Rough figures, taken from calculations and perturbed at random

Calculations on the Li_Ga-P_N pair in wurtzite GaN with approximate HSE06 (remark: Li_Ga–P_N(+4) can rearrange into a lower defect; Li_Ga–P_N(+4) has rearranged away from the named sites; Li_Ga–P_N can rearrange into a lower defect) yield a binding energy (positive if they attract) (Li_Ga(+1) + P_N(+1) + 2 h⁺ → Li_Ga–P_N(+4)) of 4.71 eV.

Calculations on Be on C's site next to Sn on C's site in C [Fd-3m] with approximate HSE06 yield a pair binding energy at total charge -1 of 1.52 eV.

With approximate HSE06, we obtain for the first-neighbour pair formed by H at an interstitial site and substitutional Na on the Cu site in cuprite Cu2O a pair binding energy (Na_Cu(0) + H_i(0) → Na_Cu–H_i(0)) of 0 eV.

With approximate HSE06, we obtain for the first-neighbour pair formed by the O monovacancy and the V_O defect in bixbyite Y2O3 a binding energy in the neutral charge state of 0.35 eV.

With approximate HSE06, we obtain for the Na_Sr-V_O pair in antiferrodistortive SrTiO3 (remark: sensitive to the host's soft mode; the perfect host can distort, which the reference lacks) a binding energy with pair and constituents neutral of 3.04 eV.

With approximate HSE06, we obtain for Se on the As sublattice directly beside one Se atom in place of a host As atom in zinc-blende GaAs a binding energy of the complex formed via Se_As(+1) + Se_As(+1) → Se_As–Se_As(+2) of -0.37 eV.

With approximate HSE06, we obtain for a single Ga atom replacing Al adjacent to the O interstitial in alpha-Al2O3 [R-3c] a binding energy for Ga_Al(0) + O_i(-2) → Ga_Al–O_i(-2) of -0.2 eV.

Calculations on the Ga_Zn-Hf_In pair in InGaZnO4 [P2/m] (an ordered alloy) with approximate HSE06 yield a binding energy at E_F = the valence band's top of 0 eV.